Estimates for ideal, clean interfaces

the scandium monosulfide (100)/trigonal lanthanum oxide (01-11) interface was studied in ML-r2SCAN+rVV10 (remark: this method failed a lab check: work of separation), where its work of separation equals 1.09 J/m².

the triclinic HZO(001) [baddeleyite (001)]/scandium niobate (110) interface was studied in ML-r2SCAN+rVV10, where its work of separation equals 1.64 J/m².

the CaMg2Bi2(0001)/germanium(110) interface was studied in ML-r2SCAN+rVV10, where its work of separation equals 1.04 J/m².

Within ML-r2SCAN+rVV10, the nickel subsulfide (01-12)/ZrRu(111) interface is found to have a work of separation of 3.66 J/m².

the Cu3Au(110)/zirconium disilicide (021) interface was studied in ML-r2SCAN+rVV10, where its work of separation equals 2.78 J/m².

Within ML-r2SCAN+rVV10, the Cs2P3(111)/hexagonal cadmium sulfide (10-10) interface is found to have a work of separation of 0.42 J/m².

the ruthenium ditelluride (100)/yttrium fluoride (010) interface was studied in ML-r2SCAN+rVV10, where its work of separation equals 0.25 J/m².

Within ML-r2SCAN+rVV10, C2/c Ta2O5(100) on Fm-3m SrCl2(111) is found to have a work of separation of 0.44 J/m².

the copper(100)/sodium lutetium sulfide (10-14) interface was studied in ML-r2SCAN+rVV10 (remark: this method failed a lab check: work of separation), where its work of separation equals 1.08 J/m².

Within ML-r2SCAN+rVV10, Fm-3m Cu(100) on I-4 ZnGa2Se4(100) (remark: this method failed a lab check: work of separation) is found to have a work of separation of 0.96 J/m².

barium(110) in contact with wurtzite-type gallium nitride (11−20) was studied in ML-r2SCAN+rVV10 (remark: this method failed its lab check), where its work of separation equals 1.48 J/m².

the CuAu(001)/Co2MnSn(100) interface was studied in ML-r2SCAN+rVV10, where its work of separation equals 4.25 J/m².